Rough figures, taken from calculations and perturbed at random

formula & symmetry & system & method & remark & result \\
\hline
baddeleyite (ZrO2) & - & Cl-Sc pair (Cl_O–Sc_Zr) & approximate HSE & the host may rearrange around Cl_O–Sc_Zr(+4) & transition level above valence band (+4/+2) 0.42 eV \\
4H-SiC & - & Ga-Sc pair (Ga_Si–Sc_Si) & approximate HSE & - & transition level above valence band (-1/-2) 1.14 eV \\
ZnTe & F-43m & Al on Zn's site next to Cl on Te's site & approximate HSE & the host may rearrange around Al_Zn–Cl_Te(0); Al_Zn–Cl_Te(-2) can rearrange into a lower defect; the host may rearrange around Al_Zn–Cl_Te(-2); Al_Zn–Cl_Te can rearrange into a lower defect & transition level above valence band (0/-2) 1.69 eV \\
MgO & Fm-3m & Ti on Mg's site next to a vacancy of O & approximate HSE & - & transition level above valence band (+1/0) 4.61 eV \\
monoclinic InGaZnO4 & P2/m & Al-vacancy pair (Al_Ga–V_Ga), alloy in an ordered configuration & approximate HSE & Al_Ga–v_Ga can rearrange into a lower defect & transition level above valence band (-2/-3) 1.67 eV \\
monoclinic HfO2 & P21/c & Nb substitutional on Hf & approximate HSE & - & transition level above valence band (0/-1) 4.48 eV \\
anatase TiO2 & I41/amd & N-N pair (N_O–N_O) & approximate HSE & N_O–N_O(+8) has rearranged away from the named sites; N_O–N_O(+8) may not be converged; N_O–N_O(+6) may not be converged; a level of N_O–N_O may be missing & transition level above valence band (+8/+6) 0.73 eV \\
monoclinic ordered Hf0.5Zr0.5O2 & Pc & C-W pair (C_O–W_Hf), alloy in an ordered configuration & approximate HSE & the host may rearrange around C_O–W_Hf(+6); C_O–W_Hf(+6) may not be converged & transition level above valence band (+6/0) 2.35 eV \\
GaN & - & Mn-P pair (Mn_Ga–P_N) & approximate HSE & - & transition level above valence band (+2/+1) 0.45 eV \\
theta-Al2O3 & C2/m & F substitutional on O & approximate HSE & - & transition level above valence band (+1/-1) 5.66 eV \\
ZnO & - & Li-Sn pair (Li_Zn–Sn_Zn) & approximate HSE & at or just beyond a band edge in HSE06 & transition level above valence band (+1/0) 2.72 eV \\
sinoite (Si2N2O) & - & vacancy-H pair (V_O–H_i) & approximate HSE & the atom fills the vacancy & transition level above valence band (+1/-1) 3.59 eV \\
Si & - & C-Zn pair (C_Si–Zn_Si) & approximate HSE & - & transition level above valence band (0/-1) 0.32 eV \\